Predictions of a model fitted to DFT for real and hypothetical materials

ML-r2SCAN meta-GGA predicts that Ca$_3$Y$_7$Ge$_4$ (P$\bar{6}$2m) has a small-sphere absorption in water over the 400–700 nm range of 17.2 μm²/μm³.

ML-r2SCAN with HSE06 band edges gives W deposited on 4H-SiC(0001) (remark: this method failed a lab check) a p-type SBH of 1.93 eV.

ML-r2SCAN+rVV10 gives Rb$_4$NpPu$_3$As$_8$ (R$\bar{3}$m) an energy separation to the next valence band of the same spin of 0.042 eV.

ML-r2SCAN meta-GGA gives Hf$_4$Ru$_7$As$_6$ (P2$_1$/m) an ε″ (interband, 1 eV) of 23.0.